Properties predicted by machine learning for possibly hypothetical materials:

AuSe in Fm-3m, (311) surface
functional: ML-r²SCAN
E_vac − EF: 5.28 eV

HgCd2Te2Se in Cmc21, (010) surface
functional: ML-r2SCAN+rVV10
IP: 5.55 eV

praseodymium gallate (PrGaO3) in P63cm, hexagonal
functional: ML-r²SCAN
remark: 4f levels left out
estimated band gap: 3.42 eV

In2CuSn2 in I41/amd
functional: ML-r²SCAN
ΔHf: 0.07 eV per atom

ZrTaSb6 in Pmm2, orthorhombic
functional: ML-r²SCAN
ΔHf: -0.23 eV per atom

BaMg5As4(10-11) slab in P-3m1, trigonal
functional: ML-r2SCAN+rVV10
γ_surf: 0.63 J/m^2

ZnMg2Rh in Cmcm, orthorhombic, neutral missing Zn atom, Zn-rich limit
functional: ML-r²SCAN
E_form: 1.33 eV

Ti2InS(10-12) slab in P63/mmc, hexagonal
functional: ML-r²SCAN
γ_surf: 1.28 J/m^2

HgCd2BeTe4 in I-4
functional: ML-r2SCAN+rVV10
electron effective mass m*: 0.110 m0

Ca8Ti15SiO40 in Cm, monoclinic, 300 K
functional: ML-r²SCAN
κ_lat without phonon-isotope scattering: 2.74 W m⁻¹ K⁻¹

Si–Si0.1875Ge0.75Sn0.0625 heterointerface on a (001) Ge substrate
functional: ML-HSE06 + spin-orbit coupling
remark: this method failed a lab check
valence band lineup (Si measured from Si0.1875Ge0.75Sn0.0625): -0.47 eV

Si0.03125Ge0.96875–Si0.875Ge0.125 heterointerface on a (001) Si0.6875Ge0.3125 substrate
functional: ML-HSE06 + spin-orbit coupling
remark: this method failed a lab check
valence band lineup (Si0.03125Ge0.96875 measured from Si0.875Ge0.125): 0.79 eV

LaAg3Te4Pd4 in P-6m2, hexagonal
functional: ML-r2SCAN+rVV10
ΔHf: -0.48 eV per atom

I4/mcm Ta5Si3(211) on P42/mnm MgTa2O6(101)
functional: ML-r2SCAN+rVV10 with HSE06 band edges
remark: this method failed a lab check
Schottky barrier to the conduction band: 0.60 eV

Fe(110)/CaSnO3(001) stack
functional: ML-r2SCAN+rVV10
remark: this method failed a lab check
interfacial work of separation: 2.58 J/m^2

SAlB4 in P6/mmm, hexagonal
functional: ML-r²SCAN
bulk resistivity at room temperature: 8.9 micro-ohm cm

amorphous SiO2/HfO2 interface modified by an oxide layer of 75 at.% Sr and 25 at.% Sm on a cation basis
functional: ML-r²SCAN
remark: a learned potential made the glass; this method failed a lab check; the HfO2 is largely crystalline
shift in threshold voltage: -1.026 V

Re(0001) on GaN(10−10) (wurtzite structure)
functional: ML-r2SCAN+rVV10 with HSE06 band edges
Schottky barrier to the conduction band: 1.24 eV

Sc4TaIr5(201) slab in C222, orthorhombic
functional: ML-r²SCAN
E_vac − EF: 4.03 eV

Zr3Te4 in P-3m1, trigonal, Te_Zr–Zr_Te double antisite, charge: 0
functional: ML-r2SCAN+rVV10
energy cost of swapping two nearby atoms: 4.86 eV

La2Pd4Sn3Bi in P-4m2, Bi and La on each other's sites, charge: 0
functional: ML-r²SCAN
energy cost of swapping two nearby atoms: 1.89 eV

LaO(O2) in Cmcm, orthorhombic
functional: ML-PBEsol, on the structure from r2SCAN+rVV10
optical dielectric constant: 8.5

amorphous silicon yttrium oxynitride (Si0.8Y0.2O1.114N0.524)
functional: ML-r²SCAN
remark: a learned potential made the glass
total dielectric constant (electronic + ionic): 8.2

MgHf4O9 in C2/m, monoclinic
functional: ML-r²SCAN
ΔHf: -3.62 eV per atom